# Output of a DFT surrogate for known or invented materials

Nb3Ge/c-BN(001) metal-semiconductor junction / ML-r2SCAN with HSE06 band edges (remark: this method failed a lab check) / Schottky barrier Φn: 3.45 eV
Nb3Rh/AlGaN2(000-1) metal-semiconductor junction / ML-r2SCAN with HSE06 band edges (remark: this method failed a lab check) / Schottky barrier Φn: 1.73 eV
NiGa on AlN(10-10) / ML-r2SCAN with HSE06 band edges (remark: this method failed a lab check) / Schottky barrier Φn: 2.82 eV
GdSi/GaN(0001) metal-semiconductor junction / ML-r2SCAN with HSE06 band edges (remark: this method failed a lab check; 4f levels left out) / Schottky barrier Φn: 0.49 eV
ErAu on Si(001), with segregated Al / ML-r2SCAN with HSE06 band edges (remark: this method failed a lab check; 4f levels left out) / Schottky barrier Φn: 0.23 eV
LaZn/BAs(110) metal-semiconductor junction / ML-r2SCAN with HSE06 band edges (remark: this method failed a lab check) / Schottky barrier Φn: 1.52 eV
PdCu3/AlN(0001) metal-semiconductor junction / ML-r2SCAN with HSE06 band edges (remark: this method failed a lab check) / Schottky barrier Φn: 2.73 eV
Sm/BeTe(001) metal-semiconductor junction / ML-r2SCAN with HSE06 band edges (remark: this method failed a lab check; 4f levels left out) / Schottky barrier Φn: 0.98 eV
Ta2Ni/AlN(0001) metal-semiconductor junction / ML-r2SCAN with HSE06 band edges (remark: this method failed a lab check) / Schottky barrier Φn: 2.74 eV
HfMo2/H-terminated diamond(110) metal-semiconductor junction / ML-r2SCAN with HSE06 band edges (remark: this method failed a lab check) / Schottky barrier Φn: 4.61 eV
Ag3Sn/AlGaAs2(110) metal-semiconductor junction / ML-r2SCAN with HSE06 band edges (remark: this method failed a lab check) / Schottky barrier Φn: 1.09 eV
Ti2AlN/ZnO(0001) metal-semiconductor junction / ML-r2SCAN with HSE06 band edges (remark: this method failed a lab check) / Schottky barrier Φn: -0.58 eV
ZrSi/GaN(0001) metal-semiconductor junction / ML-r2SCAN with HSE06 band edges (remark: this method failed a lab check) / Schottky barrier Φn: 0.73 eV
Pd3P/Si(110) metal-semiconductor junction, with segregated Sn / ML-r2SCAN with HSE06 band edges (remark: this method failed a lab check) / Schottky barrier Φn: 0.57 eV
Ca5Sb3 on Si(001), with segregated Hf / ML-r2SCAN with HSE06 band edges (remark: this method failed a lab check) / Schottky barrier Φn: 0.24 eV
ZrIr2 on c-BN(110) / ML-r2SCAN with HSE06 band edges (remark: this method failed a lab check) / Schottky barrier Φn: 2.91 eV
VAu2 on diamond(111) / ML-r2SCAN with HSE06 band edges (remark: this method failed a lab check) / Schottky barrier Φn: 3.97 eV
Ti2Cu3/GaN(000-1) metal-semiconductor junction / ML-r2SCAN with HSE06 band edges (remark: this method failed a lab check) / Schottky barrier Φn: 0.63 eV
Ni2In3/c-BN(001) metal-semiconductor junction / ML-r2SCAN with HSE06 band edges (remark: this method failed a lab check) / Schottky barrier Φn: 3.18 eV
ZrCr2/InAlP2(001) metal-semiconductor junction / ML-r2SCAN with HSE06 band edges (remark: this method failed a lab check) / Schottky barrier Φn: 0.93 eV
Ti3Pd5/AlN(0001) metal-semiconductor junction / ML-r2SCAN with HSE06 band edges (remark: this method failed a lab check) / Schottky barrier Φn: 2.85 eV
Os/AlN(10-10) metal-semiconductor junction / ML-r2SCAN with HSE06 band edges (remark: this method failed a lab check) / Schottky barrier Φn: 3.11 eV
Ti3Pd5 on GaN(000-1) / ML-r2SCAN with HSE06 band edges (remark: this method failed a lab check) / Schottky barrier Φn: 0.92 eV
ScNiGa2/GaSb(001) metal-semiconductor junction / ML-r2SCAN with HSE06 band edges (remark: this method failed a lab check) / Schottky barrier Φn: 0.25 eV
VSb2/SiGe(001) metal-semiconductor junction / ML-r2SCAN with HSE06 band edges (remark: this method failed a lab check) / Schottky barrier Φn: 0.74 eV
AuZn on In2AsP(001) / ML-r2SCAN with HSE06 band edges (remark: this method failed a lab check) / Schottky barrier Φn: 0.08 eV
CuAl2/H-terminated diamond(001) metal-semiconductor junction / ML-r2SCAN with HSE06 band edges (remark: this method failed a lab check) / Schottky barrier Φn: 4.91 eV
TaTe2 on diamond(001) / ML-r2SCAN with HSE06 band edges (remark: this method failed a lab check) / Schottky barrier Φn: 3.78 eV
Ti3Pt5/GaN(10-10) metal-semiconductor junction / ML-r2SCAN with HSE06 band edges (remark: this method failed a lab check) / Schottky barrier Φn: 0.71 eV
La2Sn5/InAs(001) metal-semiconductor junction / ML-r2SCAN with HSE06 band edges (remark: this method failed a lab check) / Schottky barrier Φn: -0.68 eV
NbIr/GaAs(001) metal-semiconductor junction / ML-r2SCAN with HSE06 band edges (remark: this method failed a lab check) / Schottky barrier Φn: 0.54 eV
IrSn2 on Ga2AsP(001) / ML-r2SCAN with HSE06 band edges (remark: this method failed a lab check) / Schottky barrier Φn: 1.21 eV